A machine-learned model estimated all of the following values to approximate the stated functional; they are not calculations or measurements. Some random noise has been added.

The work of separation (relaxed, with the impurity staying on whichever surface gives the lower energy) obtained with ML-r2SCAN+rVV10 for Ta2C(01-12) (anti-CdI2 structure) coated with TiAl(101), with 8.8 atoms of F per square nanometre at the boundary (remark: this method has passed no lab check, and failed one on pairs that react) is about 1.3 J/m².
Question: For the Ir(001)/zircon-type ZrSiO4(100) interface after the addition of Mn at a coverage of 1/2 ML (remark: this method failed a lab check: a work of adhesion's change between two substrates), what is the relaxed separation work (lower of the values for leaving the impurity on the film or on the substrate) in ML-r2SCAN+rVV10? Answer: about 2.05 J/m².
The work of separation after relaxation obtained with ML-r2SCAN+rVV10 for an interface holding H at a coverage of 3/4 ML between Sn(100) and rock salt-type HfN(001) (remark: this method has passed no lab check, and failed one on pairs that react) is about 1.4 J/m².
Estimated impurity-modified work of separation for Rh(001) bonded to PdCoO2(01-12) (delafossite structure) with 8.1 atoms/nm² of S in between (remark: not checked against measurements) (ML-r2SCAN): 0.4 J/m2.
The entry for Ni(111)/N-ended ε-Fe2N-type Ta2N(11-21) with N at 0.16 monolayer coverage between film and substrate (remark: this method has passed no lab check, and failed one on pairs that react) records the ML-r2SCAN+rVV10 interfacial work of separation as 2.5 J/m².
ML-r2SCAN+rVV10 | a layer of Ru(0001) on a substrate of HfO2(001) (tetragonal zirconia structure) with 2.6e14 O atoms per square centimetre sandwiched between them (remark: this method failed a lab check: a work of adhesion's change between two substrates) | relaxed adhesion energy (work per area to split the interface, minimized over which surface keeps the impurity) | about 2.01 J/m²
For the relaxed film-substrate work of separation for Re(0001) on MoSi2(001) (molybdenum disilicide structure) with Cl at an areal density of 11.2 nm^-2 where the two meet (remark: not checked against measurements), the ML-r2SCAN value is 0.6 J/m².
Based on ML-r2SCAN+rVV10, the film-substrate work of separation (including relaxation, with the impurity remaining on the surface where it is more stable) for the Y(0001)/anti-CdI2-type Ta2C(01-11) interface after the addition of B at a coverage of 0.83 ML (remark: this method has passed no lab check, and failed one on pairs that react) is estimated at about 3.8 J/m².
System: the Ir(111)/M′-fergusonite-type YTaO4(010) stack with a sheet density of 3.7e14 C atoms per cm² between the layers (remark: this method failed a lab check: a work of adhesion's change between two substrates); functional: ML-r2SCAN+rVV10; interfacial work of separation: 0.4 J/m².
The short answer is that the ML-r2SCAN interfacial work of separation for PtCoO2(01-12) (delafossite structure) covered first with an amount of Cl equivalent to 0.59 ML and then with Ni(001) (remark: not checked against measurements) is 0.26 J/m2.
